ML estimates for materials that may not exist (not simulated directly).

With ML-r²SCAN, we obtain for Li2BiTe3 (P-1) a shear modulus of 8.6 GPa. Calculations on a (101)-oriented CaZrN2 surface (P4/nmm) (from the bulk band edges) with ML-r²SCAN yield an ionization energy of 3.36 eV. Calculations on crystalline HfWN2 on amorphous HfO2 with 2 O/nm² between them with ML-r²SCAN (remark: a learned potential made the glass; this method failed a lab check) yield an effective work function of 4.05 eV. With ML-r²SCAN, we obtain for a neutral Zr vacancy in Zr12N23 (P1) (μ_Zr at the Zr-rich limit) a formation energy of 6.46 eV. Calculations on a (001)-oriented AgCoZn2 surface (Pmmn) with ML-BEEF-vdW, on RPBE's structures yield an adsorption energy of O by BEEF-vdW of 0.68 eV. Calculations on LiGaCu7Si3O17 (F-43m) with ML-r²SCAN+U yield a predicted band gap of 0.00 eV. With ML-r²SCAN, we obtain for a (0001)-oriented WCoSi2 surface (P63/mmc) a work function of 4.45 eV. Calculations on 1L ZrSe2 contacted by Tl(0001) with ML-r²SCAN+rVV10 yield a unrelaxed work of separation of 0.62 J/m².